Surrogate-model predictions

Task: estimate the estimated hybrid DFT (HSE06) result for a complex of a silicon vacancy and strontium replacing silicon (VSi–SrSi) in 4H-carborundum (remark: shallow levels aren't counted).
Answer: (3−/4−) CTL above the VBM 3.11 eV

Task: estimate the ML-hybrid DFT (HSE06) result for a complex of zinc replacing zirconium and iodine replacing oxygen (ZnZr–IO) in monoclinic zirconium(IV) oxide [P21/c, #14].
Answer: pair binding energy ((I_O-Zn_Zr)^4+ formed from I_O^3+ + Zn_Zr^+, isolated defects minus complex) 2.06 eV

Task: estimate the estimated hybrid DFT (HSE06) result for Hf on Al's site next to interstitial Fe in wurtzite AlN [P63mc].
Answer: pair binding energy (neutral pair from neutral constituents, isolated defects minus complex) 0.84 eV

Task: estimate the ML-predicted hybrid DFT (HSE06) result for Mo on In's site next to Zr on In's site in CuAu-I ordered InGaAs2 [P-4m2] (an ordered alloy) (remark: shallow levels aren't counted).
Answer: (2+/+) CTL below the CBM 0.32 eV

Q: What does surrogate hybrid DFT (HSE06) give for a complex of interstitial copper and zinc replacing silicon (Cu_i–Zn_Si) in quartz (silicon(IV) oxide) [P3221, #154] (remark: shallow levels aren't counted)?
A: The (−/3−) CTL below the CBM is 0.32 eV.

Q: What does estimated hybrid DFT (HSE06) give for a complex of silicon replacing gallium and chlorine replacing nitrogen (SiGa–ClN) in GaN (gallium mononitride) (remark: shallow levels aren't counted)?
A: The (3+/+) CTL above the VBM is 2.3 eV.

Task: estimate the ML-hybrid DFT (HSE06) result for a complex of substitutional phosphorus and substitutional lutetium (PC–LuC) in diamond (carbon) (remark: shallow levels aren't counted).
Answer: (2+/+) CTL above the VBM 1.12 eV

Task: estimate the ML-hybrid DFT (HSE06) result for a complex of a beryllium vacancy and gallium replacing oxygen (VBe–GaO) in wurtzite beryllium monoxide [P63mc, #186].
Answer: pair binding energy ((Ga_O-V_Be)^0 formed from Ga_O^2+ + V_Be^2-, isolated defects minus complex) 5.18 eV

Q: What does ML-estimated hybrid DFT (HSE06) give for a complex of an oxygen vacancy and nitrogen replacing oxygen (VO–NO) in orthorhombic HfO2 (hafnium(IV) oxide) [Pca21, #29] (remark: shallow levels aren't counted)?
A: The acceptor ionization energy (0/−) is 4.17 eV.

Task: estimate the surrogate hybrid DFT (HSE06) result for a complex of gallium replacing indium and beryllium replacing indium (GaIn–BeIn) in cubic diindium trioxide.
Answer: pair binding energy ((Be_In-Ga_In)^0 formed from Be_In^0 + Ga_In^0, isolated defects minus complex) 0.12 eV

Q: What does ML-hybrid DFT (HSE06) give for a complex of scandium replacing cerium and cadmium replacing cerium (ScCe–CdCe) in ceria (ceric oxide) [Fm-3m, #225]?
A: The pair binding energy ((Cd_Ce-Sc_Ce)^+ formed from Cd_Ce^0 + Sc_Ce^+, isolated defects minus complex) is 1.01 eV.

Task: estimate the ML-hybrid DFT (HSE06) result for a complex of substitutional zinc and substitutional beryllium (ZnSi–BeSi) in Si (elemental silicon).
Answer: pair binding energy (neutral pair from neutral constituents, isolated defects minus complex) 1.51 eV